Machine-learning estimates, not calculations

Calculations on a defect pair of titanium at the hafnium position and boron at the hafnium position in monoclinic HfO2 [#14] with surrogate HSE06 yield a pair binding energy (positive if bound) for B_Hf[2−] + Ti_Hf[−] -> (B_Hf-Ti_Hf)[3−] of 0.06 eV.
Calculations on a defect pair of vanadium at the silicon position and strontium at the silicon position in 4H-SiC [#186] with ML-estimated HSE06 (remark: shallow levels aren't counted) yield an E(2−/3−) - E_VBM of 3.12 eV.
Calculations on Cu migration by the interstitial mechanism in Al2O3 [R-3c] (corundum, charge 0) with estimated HSE06 yield a migration barrier of 1.44 eV.